Estimates for ideal, clean interfaces

Fm-3m ThN(100) on Pmc21 AlInN2(010) [wurtzite (10-10)] | surrogate r²SCAN+rVV10 (remark: this method failed a lab check: work of separation) | interface separation energy 2.23 J m-2
tetragonal Nb3Si2(110)/orthorhombic Ca2Sn(100) junction | surrogate r²SCAN+rVV10 (remark: this method failed a lab check: work of separation) | interface separation energy 1.96 J m-2
trigonal Ta2C(10-10)/anti-K2NiF4-type Ca4P2O(001) junction | surrogate r²SCAN+rVV10 (remark: this method failed a lab check: work of separation) | interface separation energy 1.97 J m-2
face-centered cubic Pt(110)/hexagonal MoS2(0001) junction | surrogate r²SCAN+rVV10 (remark: this method failed a lab check: work of separation) | interface separation energy 1.74 J m-2
tetragonal Ba2CaWO6(110)/tetragonal Ba2PbO4(001) junction | surrogate r²SCAN+rVV10 | interface separation energy 2.16 J m-2
M'-type GdTaO4(001)/cubic FeS2(100) junction | surrogate r²SCAN+rVV10 | interface separation energy 1.65 J m-2
tetragonal TaO2(101)/orthorhombic PtO2(010) junction | surrogate r²SCAN+rVV10 (remark: this method failed a lab check: work of separation) | interface separation energy 3.92 J m-2
C2/m NbAs2(20-1) on I4/mmm In(101) | surrogate r²SCAN+rVV10 | interface separation energy 1.41 J m-2
tetragonal Y2BiO2(103)/cubic ScS(100) junction | surrogate r²SCAN+rVV10 | interface separation energy 0.99 J m-2
cubic TaN(100)/tetragonal Ag2BaGeS4(001) junction | surrogate r²SCAN+rVV10 (remark: this method failed a lab check: work of separation) | interface separation energy 1.01 J m-2
rhombohedral Ni3S2(10-11)/hexagonal YCu5(11-21) junction | surrogate r²SCAN+rVV10 | interface separation energy 2.27 J m-2
cubic CoSi2(110)/tetragonal Sr3Ti2O7(001) junction | surrogate r²SCAN+rVV10 (remark: this method failed a lab check: work of separation) | interface separation energy 0.84 J m-2
C2/m TaSb2(001) on Pnma Sr3SiO(100) | surrogate r²SCAN+rVV10 (remark: this method failed a lab check: work of separation) | interface separation energy 1.59 J m-2
tetragonal Hf3Si2(100)/cubic C(110) junction | surrogate r²SCAN+rVV10 (remark: this method failed a lab check: work of separation) | interface separation energy 4.57 J m-2
orthorhombic Zr2Se(110)/tetragonal FeNi(100) junction | surrogate r²SCAN+rVV10 | interface separation energy 3.72 J m-2
delafossite PtCoO2(0001)/trigonal GaPO4(0001) junction | surrogate r²SCAN+rVV10 (remark: this method failed a lab check: work of separation) | interface separation energy 2.99 J m-2
I-42m Cu2CdSiTe4(103) on Fm-3m AgCl(100) | surrogate r²SCAN+rVV10 | interface separation energy 0.48 J m-2
cubic TbHg(100)/α-W(111) junction | surrogate r²SCAN+rVV10 | interface separation energy 3.68 J m-2
orthorhombic SrZrO3(101)/double perovskite Ca3WO6(001) junction | surrogate r²SCAN+rVV10 | interface separation energy 2.79 J m-2
CsCl-type TiTc(110)/hexagonal K3Bi(10-10) junction | surrogate r²SCAN+rVV10 (remark: this method failed a lab check: work of separation) | interface separation energy 0.85 J m-2
R-3c Zr3O(10-11) on I4/mcm Cr5B3(101) | surrogate r²SCAN+rVV10 | interface separation energy 5.2 J m-2
orthorhombic Ir3Si4(100)/rhombohedral PdCoO2(0001) junction | surrogate r²SCAN+rVV10 | interface separation energy 5.04 J m-2
Pm-3m HfRu(100) on P4/mbm YB4(001) | surrogate r²SCAN+rVV10 | interface separation energy 5.87 J m-2
cubic HfO2(111)/orthorhombic Ca2Si(100) junction | surrogate r²SCAN+rVV10 | interface separation energy 0.92 J m-2
half-Heusler ZrCoBi(110)/cubic BaF2(110) junction | surrogate r²SCAN+rVV10 | interface separation energy 1.02 J m-2
Cmcm ZrSi2(001) on Pnma P2O5(100) | surrogate r²SCAN+rVV10 (remark: this method failed a lab check: work of separation) | interface separation energy 0.37 J m-2
WC-type ZrTe(10-11)/cubic PtSn2(110) junction | surrogate r²SCAN+rVV10 | interface separation energy 1.85 J m-2
Pm-3m CoAl(110) on Pm-3m LuMg(100) | surrogate r²SCAN+rVV10 | interface separation energy 3.25 J m-2
body-centered cubic Mo(100)/orthorhombic TaNi3(010) junction | surrogate r²SCAN+rVV10 | interface separation energy 4.87 J m-2
tetragonal CoGa3(001)/hexagonal Pr(0001) junction | surrogate r²SCAN+rVV10 | interface separation energy 2.86 J m-2
Pa-3 CuS2(110) on Pnma LaGaO3(001) | surrogate r²SCAN+rVV10 (remark: this method failed a lab check: work of separation) | interface separation energy 0.9 J m-2
CsCl-type VTc(100)/cubic YPt3(111) junction | surrogate r²SCAN+rVV10 | interface separation energy 4.36 J m-2